Estimates for ideal, clean interfaces

* P4/nmm WO3(001) on R-3m NaN3(01-12): ML-estimated r2SCAN+rVV10 work of separation 0.5 J/m²
* film of CsCl-type HoHg(110) on cubic YMg(100): ML-estimated r2SCAN+rVV10 work of separation 2.1 J/m²